README: all listed values are machine-learned estimates of what the stated method would give and should not be cited as calculations or measurements. Some random noise has been added.

Property: neutral-pair binding energy; system: one Cu atom adsorbed on the sheet in the first coordination shell of an extra Li atom on the monolayer in ML MoSe2; surrogate HSE06 value: about 1.4 eV.
For the E_bind (neutral defects, > 0 is attractive) of the Au_Si-W_Si associate in hafnon (HfSiO4), surrogate HSE06 yields 1.99 eV.
Turning to a W–Bi defect pair (W_Ca–Bi_F) in calcium fluoride (No. 225), the surrogate HSE06 E_bind (positive means attraction) for neutral defects amounts to 5.81 eV.
The surrogate HSE06 number for the binding energy Eb (neutral defects, positive if bound) of Zn replacing Sc neighboring Ta in an interstitial position in cubic Sc2O3 is 5.3 eV.
The surrogate HSE06 association energy (isolated defects minus complex) for neutral pair from neutral constituents for Cl on N's site next to interstitial Sc in BN (F-43m) is about 0.6 eV.
For the (N<sub>O</sub>–Sb<sub>O</sub>) defect complex in hexagonal lanthana, the E<sub>bind</sub> (isolated defects minus complex) for neutral defects expected from surrogate HSE06 is 0.30 eV.
The predicted binding energy (positive if they attract) (between neutral defects) for the molybdenum-fluorine pair (Mo_i–F_O) in monoclinic hafnia (P21/c, monoclinic), using surrogate HSE06, is -0.27 eV.
Turning to a defect pair of Se on the F site and interstitial Pd in CaF2 (No. 225), the surrogate HSE06 E_bind (neutral defects, positive means attraction) amounts to 5.8 eV.
We consider Be on Ga's site next to interstitial Pd in zinc-blende GaSb (F-43m), for which the surrogate HSE06 binding energy for neutral pair from neutral constituents (positive if bound) is 1.2 eV.
